Task: estimate the ML-r²SCAN+rVV10 result for ZnS$_{2}$O$_{6}$Cl$_{2}$ in P-3.
Answer: n-type DOS effective mass 1.2 m_0

Task: estimate the ML-r²SCAN+rVV10 result for Rb$_{2}$AmO$_{2}$Br$_{4}$ in C2/m.
Answer: n-type DOS effective mass 11 m_0

Q: What does ML-r²SCAN+rVV10 give for SnAgSeBr in R3m?
A: The n-type DOS effective mass is 0.8 m_0.

Q: What does ML-r²SCAN+rVV10 give for BaVTe6 in P-1?
A: The n-type DOS effective mass is 2.0 m_0.

Task: estimate the ML-DFT-r2SCAN result for La3O4At in P4/mmm.
Answer: n-type DOS effective mass 1.3 m_0

Q: What does ML-r²SCAN+U give for NaY$_{2}$AsO$_{6}$ in R3?
A: The n-type DOS effective mass is 0.6 m_0.

Task: estimate the ML-r²SCAN+rVV10 result for MgScInSe3 in P21/m.
Answer: n-type DOS effective mass 1.8 m_0

Q: What does ML-r²SCAN+U give for P$_{2}$PoO$_{6}$ in P4$_{2}$/mnm?
A: The n-type DOS effective mass is 2.4 m_0.

Q: What does ML-DFT-r2SCAN give for Cs2LiY2F9 in C2/c?
A: The n-type DOS effective mass is 0.6 m_0.

Q: What does ML-r²SCAN+rVV10 give for KCa$_{4}$Bi$_{3}$O in I4/mcm?
A: The n-type DOS effective mass is 2.3 m_0.

Task: estimate the ML-r²SCAN+rVV10 result for Ag$_{2}$BeSnTe$_{4}$ in I-4.
Answer: n-type DOS effective mass 0.23 m_0

Q: What does ML-r²SCAN+rVV10 give for NaZn2GaTe4 in I-42m?
A: The n-type DOS effective mass is 0.15 m_0.

Task: estimate the ML-DFT-r2SCAN result for BaLaY$_{3}$Si$_{3}$O$_{13}$ in P2$_{1}$.
Answer: n-type DOS effective mass 12 m_0

Q: What does ML-r²SCAN+rVV10 give for Ca2ZnSbN in P21/m?
A: The n-type DOS effective mass is 2.3 m_0.

Task: estimate the ML-r²SCAN+rVV10 result for Tl3Ce2SbTe6 in C2/m.
Answer: n-type DOS effective mass 5 m_0

Task: estimate the ML-r²SCAN+rVV10 result for Na$_{3}$NbS$_{4}$ in P-42$_{1}$c.
Answer: n-type DOS effective mass 2.2 m_0

Q: What does ML-r²SCAN+rVV10 give for C$_{6}$H$_{7}$N$_{3}$OS in P-1?
A: The n-type DOS effective mass is 6 m_0.

Task: estimate the ML-r²SCAN+rVV10 result for Ca$_{4}$CeS$_{6}$ in R-3c.
Answer: n-type DOS effective mass 30 m_0

Task: estimate the ML-r²SCAN+rVV10 result for Ca$_{2}$MgSn$_{7}$Te$_{10}$ in C2/m.
Answer: n-type DOS effective mass 0.4 m_0

Q: What does ML-r²SCAN+U give for Ba$_{2}$SrNi$_{3}$P$_{12}$O$_{36}$ in P2$_{1}$/m?
A: The n-type DOS effective mass is 23 m_0.

Task: estimate the ML-r²SCAN+rVV10 result for Ca$_{2}$SiSe$_{4}$ in P2$_{1}$/m.
Answer: n-type DOS effective mass 1.0 m_0

Q: What does ML-DFT-r2SCAN give for RaZrF$_{6}$ in P2$_{1}$/c?
A: The n-type DOS effective mass is 10 m_0.

Q: What does ML-r²SCAN+U give for Na$_{2}$SrCaO(SbO$_{4}$)$_{2}$ in Pnma?
A: The n-type DOS effective mass is 1.0 m_0.

Q: What does ML-r²SCAN+rVV10 give for ordered Cd$_{0.5}$Zn$_{0.5}$Se in Cm?
A: The n-type DOS effective mass is 0.11 m_0.